Estimates, from a fitted model

Columns: ML-estimated lattice thermal conductivity [W/mK]; ML-estimated linear thermal expansivity [10⁻⁶/K]
SnBiS3: 1.37, 13
K5GeP3 (Pnma): 0.72, 29
SnSe7As4: 0.81, 18
Na0.985FeSb0.1As0.9: 3.51, 23
As2Eu0.05Fe2Sr0.95: 3.66, 16
DyGe2Zn2: 3.40, 16
Zr6Rh7Sb16: 2.29, 11
Co2InTi: 14.1, 11
TiOS: 4.44, 12
Yb0.235Eu0.705Fe4Sb12.07: 1.36, 13
Cu2CrNi3: 10.8, 14
GdOAs2: 3.91, 14
SrAg2Te2: 0.61, 18
Y0.5Ho0.5AlFe2 (Fm-3m): 6.4, 13
Hf0.72W0.28S2: 6.8, 10
Nb0.2Ce0.8S2: 1.93, 12
CrInSeO: 3.17, 12
TiZn1.93Ga1.07: 8.2, 15
Nb5Al0.2In0.8: 5.7, 9
MgPRh: 3.86, 12
GeSbTe3: 0.75, 15
SeAu2GeC2 (Imm2): 3.49, 14
ScTeI (P3m1): 2.23, 18
Ba5Al2Sb6: 0.79, 15